Estimated by a model fitted to DFT

[ML-HSE06] monoclinic HfO2, P_O substitution next to Sr on the Hf site: defect-pair binding energy for P_O(+5) + Sr_Hf(-2) → P_O–Sr_Hf(+3) = 3.34 eV